| crystal | space group | case | method | remark | result |
|---|---|---|---|---|---|
| Nb(110) on Pt-ended PtCoO2(0001) (delafossite structure) | - | - | ML-r2SCAN+rVV10 | this method failed a lab check | work of separation 6.4 J/m² |
| Tb₂Ge₂O₇ | P1 | (001) facet, from the bulk band edges | ML-HSE06 | 4f levels left out | ionization energy 7.7 eV |
| Ta₂Nb₄Te₃Se₉ | P4 | - | ML-r2SCAN+rVV10 | - | energy of formation -0.8 eV/atom |
| Ag(111) on InTaO4(−111) (wolframite structure) | - | - | ML-r2SCAN+rVV10 | this method failed a lab check | work of separation 0.8 J/m² |
| Y4IrTe2As | Amm2 | - | ML-r2SCAN+rVV10 | - | plasma frequency 2.4 eV |
| TePd₃Au₆ | Fd3̄m | (311) facet | ML-r2SCAN | - | work function 4.9 eV |
| hafnium diselenide monolayer/gold(111) | - | - | ML-r2SCAN+rVV10 with HSE06 band edges | this method failed a lab check | electron barrier 0.2 eV |
| Y₂Mn₃Te₃O₁₈ | P321 | - | ML-r2SCAN and r2SCAN+rVV10 | - | static permittivity 12 |
| Si₃NiPtGa | P2₁3 | - | ML-r2SCAN | - | plasma frequency 3.2 eV |
| vanadium iron nickel germanide (V₆Fe₁₄NiGe₁₃) | P31m | (0001) facet | an ML model of the study of adsorption in HSE06 (starting from r2SCAN's structures) | - | adsorption energy of H by HSE06 -0.5 eV |
| CrLa gate electrode on a-Al₂O₃ | - | - | ML-r2SCAN | a learned potential made the glass; this method failed a lab check | effective work function 3.4 eV |
| Tm2Hf3S4 | P2/c | - | ML-optB86b-vdW | 4f levels left out | predicted band gap 0.0 eV |
| gadolinium aluminum carbide (GdAl₃C₃) | P6₃/mmc | - | ML-HSE06 | - | predicted band gap 0.4 eV |
| MgZn2(AsO4)2 | P21/c | - | ML-r2SCAN | without LO-TO splitting | top optical phonon 919 cm-1 |
| AcLaFe₂Te₂O₁₂ | C2/c | (100) facet, from the bulk band edges | ML-HSE06 | - | ionization energy 6.7 eV |
| film of cadmium on InGaP₂(110) | - | - | ML-r2SCAN | - | interface energy 0.5 J/m² |